Rough figures, taken from calculations and perturbed at random

| Compound | Space group | Case | Method | Remark | Result |
|---|---|---|---|---|---|
| crystalline InGaZnO4, with Ga and Zn ordered in rows | - | Mg in place of one Zn atom next to Sn replacing an In atom | approximate HSE06 | - | charge-neutral pair binding energy 0.03 eV |
| zinc-blende ZnSe | - | interstitial B atoms, q = +3 | approximate r2SCAN | - | migration enthalpy (in all three dimensions) 1.28 eV |
| monoclinic ZrO2 | - | Ca-on-Zr substitution with a single Hf atom replacing Zr as its nearest neighbour | approximate HSE06 | the host may rearrange around Ca_Zr–Hf_Zr(0) | ε(0/-2) measured down from the conduction band edge 3.87 eV |
| w-AlN | - | nearest-neighbor pair of Li on the Al site and substitutional B on the Al sublattice | approximate HSE06 | - | E(0/-1) − E_VBM 1.01 eV |
| HfO2 | Pca21 | first-neighbour pair formed by one Ta atom in place of a host Hf atom and Sc substituting for Hf | approximate HSE06 | - | thermodynamic -1/-2 level above the valence band 5.18 eV |
| Hf0.5Zr0.5O2 in hafnia's polar orthorhombic form, with Hf and Zr in alternate (001) planes | - | Al substituting for Hf paired with a Ti atom occupying a Hf site | approximate HSE06 | Al_Hf–Ti_Hf can rearrange into a lower defect | transition level above valence band (-2/-3) 5.19 eV |
| 4H-SiC | P63mc | Si on C's site next to vanadium (V, which isn't a vacancy) on Si's site | approximate HSE06 | - | transition level above valence band (+3/+2) 0.57 eV |
| hafnon (HfSiO4) | - | B on Si's site next to P on Si's site | approximate HSE06 | some electrons of B_Si–P_Si(-4) may be the host's own; B_Si–P_Si(-4) may not be converged | energy of the -2/-4 transition above the valence band top 6.56 eV |
| h-BN | - | nearest-neighbour pair of Be at a site normally held by B and the Mg_B substitutional defect | approximate HSE06 | the host may rearrange around Be_B–Mg_B(+1); Be_B–Mg_B(0) has rearranged away from the named sites | thermodynamic +1/0 level above the valence band -0.11 eV |
| wurtzite GaN | P63mc | nearest-neighbour pair of the As_N substitutional defect and C at a site normally held by Ga | approximate HSE06 | As_N–C_Ga(+5) may not be converged; As_N–C_Ga can rearrange into a lower defect | complex binding energy, As_N(+1) + C_Ga(+2) + 2 h⁺ → As_N–C_Ga(+5) 1.99 eV |
| cubic Y2O3 | - | nearest-neighbour configuration of Ca on the Y sublattice and Ge substituting for Y | approximate HSE06 | - | thermodynamic +1/0 level above the valence band 0.48 eV |
| β-Ga2O3 | - | Li_Ga-S_O pair | approximate HSE06 | - | binding energy (positive if they attract) (Li_Ga(0) + S_O(+2) → Li_Ga–S_O(+2)) 4.52 eV |
| litharge-type SnO | - | Ga at a site normally held by Sn and Ga on the Sn sublattice side by side | approximate HSE06 | - | binding energy (positive if they attract) (Ga_Sn(0) + Ga_Sn(0) → Ga_Sn–Ga_Sn(0)) 0.13 eV |
| alpha-quartz GeO2 | P3121 | Al_Ge-N_O complex | approximate HSE06 | - | energy lowering upon pairing, Al_Ge(-1) + N_O(-1) → Al_Ge–N_O(-2) -1.54 eV |
| silicon | - | Cr interstitial in the first coordination shell of substitutional In on the Si site | approximate HSE06 | - | binding energy (positive if they attract) (In_Si(0) + Cr_i(+1) → In_Si–Cr_i(+1)) 0.9 eV |
| bixbyite Sc2O3 | - | one Zr atom in place of a host Sc atom next to Mg substituting for Sc | approximate HSE06 | - | ε(0/-2) referenced to the valence band edge 5.53 eV |
| zircon, ZrSiO4 | - | complex of nitrogen replacing an oxygen atom and a vacancy on the oxygen site | approximate HSE06 | - | position of the +3/+2 level above the VBM 1.19 eV |
| α-Al2O3 | - | C substituting for O with a single Mg atom replacing Al as its nearest neighbour | approximate HSE06 | - | binding energy (positive if they attract) (C_O(+2) + Mg_Al(-1) → C_O–Mg_Al(+1)) 0.85 eV |
| wurtzite ZnO | - | Pd interstitial in charge state 0 | approximate r2SCAN | - | diffusion barrier (in all three dimensions) 0.54 eV |
| TaN | - | Si on the Ta site paired with a Ta vacancy, WC-type | approximate r2SCAN | - | migration enthalpy (within the (0 0 1) plane) 3.48 eV |
| rhombohedral LaAlO3 | - | interstitial Ta atom carrying total charge +5 | approximate r2SCAN | In r2SCAN a form with the displaced host atom further from the guest, or the host further rearranged, lies up to 0.7 eV below the lowest compact form | kinetic barrier to long-range diffusion (in all three dimensions) 4.08 eV |